Formula	Symmetry	Functional	Interband ε2 (1.25 eV)
SrHf3C2N2	No. 6	ML-r2SCAN	10
SrMgScAl3Ni2	No. 194	ML-r2SCAN	21
Ti2CuGa3	Fmmm	ML-r2SCAN	27
Ru6Hg2O	No. 164	ML-r2SCAN	48
CaPdZnGe2	No. 119	ML-r2SCAN	12
Sc2N	No. 62	ML-r2SCAN	17
Ca2Cu4AgSn4Pd3	No. 157	ML-r2SCAN	21
PmAu3Al2	No. 194	ML-r2SCAN	31
Mg2Al5Bi4	No. 10	ML-r²SCAN+rVV10	47
HfZr2Ni2B2N3	I4/mmm	ML-r2SCAN	15
La2GaAg3Zn4	No. 115	ML-r2SCAN	26
LaCaP2	No. 38	ML-r2SCAN	4.0
LaCu3Zn2	No. 191	ML-r2SCAN	26
Sr4Mg3Zn	No. 123	ML-r2SCAN	9
Sr7Mg3In29Cu	No. 123	ML-r2SCAN	44
Rh2CuTi3	No. 65	ML-r2SCAN	33
Ag2Au4Zn5	No. 12	ML-r2SCAN	27
Mn6Ga3Cu5Bi2W	No. 146	ML-r2SCAN	35
CrSc6Sb4	No. 63	ML-r2SCAN	19
Ti3NbRh4	No. 51	ML-r2SCAN	38
SnY4Se8	R-3m	ML-r²SCAN+rVV10	1.9
ZnMn5S8	F-43m	ML-r2SCAN	6
Ba3Cu2	No. 127	ML-r2SCAN	24
Ca3GaSn4Pt2Au9	No. 166	ML-r2SCAN	30
CaLa3O4Te3	No. 38	ML-r2SCAN	0.6
Ca2Pd3ZnGa4	No. 46	ML-r2SCAN	29
TiNb14In	P4/mmm	ML-r2SCAN	39
Ba2InGa	No. 38	ML-r2SCAN	17
TiCu2Ni3Pt2	No. 139	ML-r2SCAN	47
Ca4Sn4Ge21TeN2	C2/m	ML-r2SCAN	9
Ba7Ti3Ge7N9	No. 216	ML-r2SCAN	4.1
NdCu3S4	No. 223	ML-r2SCAN	2.4